Estimates for ideal, clean interfaces

Task: estimate the ML-estimated r2SCAN+rVV10 result for a cubic NaCl(110)/β-YSF(10-10) stack.
Answer: W_sep 0.57 J/m^2

Q: What does ML-estimated r2SCAN+rVV10 give for Fm-3m LaSe(100) on Pm-3m ThTe(100)?
A: The W_sep is 1.52 J/m^2.

Q: What does ML-estimated r2SCAN+rVV10 give for Sb(0001) on BN(0001) (layered boron nitride structure) (remark: this method failed its lab check)?
A: The W_sep is 0.24 J/m^2.

Task: estimate the ML-estimated r2SCAN+rVV10 result for a cubic Ir(100)/tetragonal FePt(100) stack.
Answer: W_sep 5.78 J/m^2

Task: estimate the ML-estimated r2SCAN+rVV10 result for P6/mmm LaZn5(0001) on P63mc GaN(10-10) (remark: this method failed a lab check: work of separation).
Answer: W_sep 2 J/m^2

Q: What does ML-estimated r2SCAN+rVV10 give for a cubic Mo3Si(110)/monoclinic TaS3(10-1) stack?
A: The W_sep is 2.54 J/m^2.

Task: estimate the ML-estimated r2SCAN+rVV10 result for an orthorhombic RuP2(101)/orthorhombic LaOS(201) stack.
Answer: W_sep 1.22 J/m^2

Task: estimate the ML-estimated r2SCAN+rVV10 result for a cubic HfC(100)/tetragonal TaAs(101) stack.
Answer: W_sep 2.25 J/m^2

Q: What does ML-estimated r2SCAN+rVV10 give for a bcc V(100)/cubic Xe(110) stack (remark: this method failed a lab check: work of separation)?
A: The W_sep is 0.21 J/m^2.

Task: estimate the ML-estimated r2SCAN+rVV10 result for a TiSi2(001) (Fddd)/rhombohedral NaYS2(0001) stack (remark: this method failed a lab check: work of separation).
Answer: W_sep 0.35 J/m^2

Q: What does ML-estimated r2SCAN+rVV10 give for an α-AlAsO4(01-12)/tetragonal SnO2(110) stack?
A: The W_sep is 1.48 J/m^2.

Task: estimate the ML-estimated r2SCAN+rVV10 result for Mo(110) on Mo-ended Mo3Si(001) (A15 structure) (remark: this method has passed no lab check, and failed one on pairs that react).
Answer: W_sep 4.53 J/m^2